compound, space group, system, functional, remark, result
tetragonal SrTi₂Pt₂, I4/mmm, (001) facet, ML-r2SCAN meta-GGA, -, work function 2.42 eV
triclinic CdCrP₂O₇, P-1, at 300 K, ML-r2SCAN+U, -, isotopically pure lattice thermal conductivity 2.09 W/(m K)
Mg4HgS5, R3m, -, an ML model of an optimally tuned hybrid with spin-orbit coupling, -, estimated band gap 2.86 eV
Al host with Nb solute at T = 400 K, -, -, ML-r2SCAN meta-GGA, -, free energy of segregation to grain boundaries -0.39 eV
"a-La₂O₃–TiO₂ (35.1 mol% La₂O₃, 64.9 mol% TiO₂)", -, -, ML-r2SCAN+rVV10, a learned potential made the glass, density 5.30 g/cm³
monoclinic ScGaBr₄, C2/c, -, ML-r2SCAN+rVV10, -, hole mass 1.06 m_e
Ca(001)/YAlO₃(001) (orthorhombic perovskite type) interface, -, -, ML-r2SCAN+rVV10, this method failed a lab check, work of separation 1.33 J/m²
orthorhombic MgBeCd₂Te₄, Pna2₁, Pr substituting for Cd (Pr_Cd), ML-r2SCAN with HSE06 band edges, further charges may be stable; 4f levels left out, transition level above valence band (+1/0) 2.07 eV
HgSe, Fm-3m, (331) surface, ML-r2SCAN meta-GGA, -, work function 5.21 eV
monoclinic Al₄TiO₈, C2/m, Cl substituting for O (Cl_O), ML-r2SCAN with HSE06 band edges, further charges may be stable, transition level above valence band (+1/0) 3.27 eV
"AlAs₀.₂₅Sb₀.₇₅–AlAs₀.₅Sb₀.₅ heterointerface, coherently strained to (001)-oriented In₀.₅Al₀.₅As", -, -, ML-HSE06 + SOC, this method failed a lab check, hole barrier from the first layer into the second 0.30 eV
orthorhombic Na₂TaAl₄P₃O₁₇, Pnma, -, ML-r2SCAN meta-GGA, -, electronic permittivity 2.73
Si(110) with an YZn overlayer, -, -, ML-r2SCAN meta-GGA, -, interface energy -0.27 J/m²
interface between amorphous CaO and 4H-SiC, -, -, ML-r2SCAN with hybrid band edges, a learned potential made the glass; this method failed a lab check, electron barrier -0.60 eV
Fm-3m Ca(100) on I-42d CuAlTe2(110), -, -, ML-r2SCAN+rVV10 with HSE06 band edges, this method failed a lab check, electron barrier 0.87 eV
monoclinic Sc₄SiS₂, C2/m, (010) facet, ML-r2SCAN meta-GGA, -, work function 3.38 eV